Estimates, from a fitted model

# ML-estimated C12 [gigapascals]; ML-estimated polycrystalline bulk modulus [GPa]; ML-estimated atomic volume [Å³]; ML-estimated heat of formation [eV/atom]
vanadium digermanide: 49.6, 130, 14.89, -0.17
CuSiCl6: 8.3, 11, 25.5, -1.17
BaNaF3: 31.0, 55, 15.58, -3.71
TiNb2P7: 67, 150, 15.17, -0.77
Rb2SeBr6: 11.9, 16, 32.4, -1.03
LuCo2B2N: 154, 230, 10.18, -0.78
CdCu: 93, 100, 15.72, -0.04
Ca3Ho2Si3O12: 76, 130, 12.59, -3.58
Cs2PbCl4: 7.3, 14, 37.1, -1.84
Fe0.22Ni0.78: 150, 180, 11.12, -0.09
Mo3Ga6.28Te0.72 [Im-3m, #229]: 90, 120, 16.54, -0.22
NiHgSe2: 38.2, 48, 20.7, -0.29
CdBr2O6: 21.1, 25, 15.61, -0.33
Dy2Zr2O7: 105, 170, 13.15, -3.83
Cu0.94Au0.06: 123, 150, 12.08, -0.01
BaAgF3 [Pm-3m, #221]: 45.9, 57, 17.32, -2.88
MnZn2: 67, 90, 14.52, -0.09
SiAs3: 38.7, 47, 20.5, -0.07
Ti0.41V0.59: 109, 130, 15.31, -0.02
HoMn2CIr2: 121, 180, 14.40, -0.53
AlCu2Cr: 105, 120, 13.09, -0.11
La0.6Er0.4: 25.1, 34, 34.2, -0.06
Rb2SeXe3F12: 9.9, 14, 19.85, -1.50
TiNbAu: 140, 160, 17.16, -0.29